Estimates, from a fitted model

# ML-estimated enthalpy of formation ΔH_f [eV/at.]; ML-estimated modulus of compression [gigapascals]; ML-estimated thermal conductivity [W/(m K)]; ML-estimated mean atomic volume [Å³]; ML-estimated Debye characteristic temperature [K]
Dy(NdO2)3: -3.8 139 3.2 16.1 368
Tm2Pt2O7: -2.3 217 5.6 11.7 390
ZnH4Cl2O2 (C2/m): -1.2 19.8 1.5 13.2 265
SrMg2Cd4Br2Cl12: -1.7 24.5 0.78 26 189
RuO: -0.73 251 37 10.7 446
GeRh3: -0.36 240 12 13.8 343
BaBi: -1.0 29.9 3.8 42 140
AgCoS2: -0.39 86 3.5 17.2 272
ScP3: -0.8 83 8 17.2 460
SrY6Ga2O13: -3.5 143 2.6 13.8 473
LaFe3O6: -2.3 150 4.3 12.3 452
OTiTm3: -1.3 88 1.8 21 264
BaAs2O4 (No. 5): -2.0 29.2 1.7 18.1 241
Rb3SbP3O9F3: -2.5 24.3 0.9 16.9 259
FeAg2GeS4: -0.42 62 0.78 21 244
SnTi2O6 (No. 12): -2.8 197 7.3 11.1 646
La0.06Tm1.94O3 (No. 206): -3.9 150 7.6 14.6 388
NbAl0.7Cu1.3: -0.26 161 18 14.5 376
MoNi2: -0.08 235 41 12.2 457
Cs2.7Rb0.3GeF7 (No. 127): -3.0 24.8 0.67 20 190
Be3CoH8: -0.09 48.7 6.6 6.6 641
NiPtO3: -0.9 203 13 10.3 413
Li12Sb2Se3O20: -1.9 70 2.1 10.2 501
TaS3Ni2 (No. 42): -0.79 73 2.7 16.7 277